Machine-learning estimates, not calculations

According to estimated r2SCAN+rVV10, a film of Pt<sub>2</sub>Si<sub>3</sub>(0001) on Ti<sub>5</sub>Si<sub>3</sub>(0001) has an ideal work of separation of 3.8 J/m2.
According to estimated r2SCAN+rVV10, Pm-3m FeNi3(100) on Fm-3m NaI(100) (remark: this method failed a lab check: work of separation) has an ideal work of separation of 0.7 J/m2.
According to estimated r2SCAN+rVV10, Ni(001)/Sr-ended SrSnO<sub>3</sub>(010) (remark: this method failed a lab check: a work of adhesion's change between two substrates) has an ideal work of separation of 1.3 J/m2.
At the estimated r2SCAN+rVV10 level, a film of AlF<sub>3</sub>(11-20) on BiInO<sub>3</sub>(010) shows an ideal work of separation of 1.2 J/m2.
At the estimated r2SCAN+rVV10 level, a film of V<sub>3</sub>Sb(100) on Ni<sub>2</sub>Si(001) shows an ideal work of separation of 4.2 J/m2.
At the estimated r2SCAN+rVV10 level, a film of ScPt<sub>3</sub>(100) on Zn(0001) shows an ideal work of separation of 3.2 J/m2.
At the estimated r2SCAN+rVV10 level, a film of YAg(100) on NbPd<sub>3</sub>(101) shows an ideal work of separation of 3.7 J/m2.
At the estimated r2SCAN+rVV10 level, a film of W<sub>5</sub>Si<sub>3</sub>(110) on InP(110) (remark: this method failed a lab check: work of separation) shows an ideal work of separation of 2.6 J/m2.
At the estimated r2SCAN+rVV10 level, TiAl(101)/BeO(10−10) (remark: this method failed a lab check: a work of adhesion's change between two substrates) shows an ideal work of separation of 0.7 J/m2.
According to estimated r2SCAN+rVV10, P6/mmm SrPd5(10-10) on R-3m B13C2(01-12) has an ideal work of separation of 4.2 J/m2.
At the estimated r2SCAN+rVV10 level, P63/mmc MnAs(10-10) on P-3m1 Ta2C(01-11) shows an ideal work of separation of 2.6 J/m2.
At the estimated r2SCAN+rVV10 level, a film of tetragonal HfO<sub>2</sub>(101) on LaN(100) shows an ideal work of separation of 1 J/m2.